Machine-learning estimates, not calculations

According to ML-HSE06 hybrid DFT, Ti on Be's site next to interstitial F in wurtzite BeO [P63mc] (remark: shallow levels aren't counted) has a trap level Et − Ev (-/3-) of 8.77 eV.

At the ML-estimated HSE06 hybrid DFT level, the (Cu(i)–C(O)) defect complex in cubic In2O3 shows a binding energy (neutral pair from neutral constituents, positive means attraction) of 1.17 eV.